# Neural-network predictions for materials that may not exist (not calculations)

ML-r2SCAN+rVV10 shifted to the HSE06 gap run on C10H9BrN2O3 in P-1, No. 2 finished: Abbe number = 14
ML-DFT-r2SCAN run on Sr4Ta2O9 in P21, No. 4 finished: electronic polarisability = 25 Å³ per formula unit
ML-r2SCAN+rVV10 and r2SCAN run on SrScRhS4 in P-1, No. 2 finished: electron polaron binding = 40 meV
ML-rev-vdW-DF2 run on Cs4Cd2Te5Cl4 in P63mc finished: net magnetic moment = 0.00 μB per atom